Machine-learning estimates, not calculations

ML-estimated r²SCAN+rVV10 predicts that a film of cubic Rh (111) on hexagonal Re (101̄1) has a work of separation of 5.65 J/m². ML-estimated r²SCAN+rVV10 gives Pm-3m LaZn(100) on Pm-3m CsCl(110) (remark: this method failed a lab check: work of separation) a work of separation of 0.37 J/m².